Estimates, from a fitted model

# ML-estimated band gap [eV]; ML-estimated atomic volume Ω [Å³]; ML-estimated total thermal conductivity [W m⁻¹ K⁻¹]; ML-estimated melting point [K]
GdPbIO2: 3.28 22 1.1 1500
Sn0.16Pb0.84S: 0.72 26 0.76 1100
Zn0.08Cd0.92H3PO5: 5.44 10.2 1.5 850
AgFSSn: 2.08 19.5 0.58 830
Li2HfTi2ZnO8: 3.60 10.7 2.0 1600
Na2Sr0.9Zn0.1SnS4: 3.02 24 1.2 1200
Re3S1.6Te2.4Cl: 1.17 24 1.3 1100
NaK2VSe4: 1.77 30 0.78 920
Bi3S2NO11: 3.61 13.8 1.0 1000
Cs2Sm0.1Dy0.9Cu3Te4: 1.26 30 0.64 1300
Rb2SnBr3.68I2.32: 1.92 38 0.46 740
Tl2InGa0.9Ge0.1Se4: 1.62 27 0.44 990
Ag3PO3: 2.65 14.0 0.8 960
BaLa2O7Rh2: 1.49 13.8 2.0 1900
KLuZnS3: 3.36 24 1.9 1500
KFeI4: 2.34 40 0.76 660